Approximate values from a learned model for materials that may not exist (not calculations)

Formula; Method; Remark; Conduction band lineup (LaAl0.5Sc0.5O3 measured from SrSnO3) [eV]
junction between SrSnO3 and LaAl0.5Sc0.5O3 (substrate: Ba0.5Pb0.5ZrO3(001)); an ML model of a dielectric-dependent hybrid+SOC; this method failed a lab check; 2.61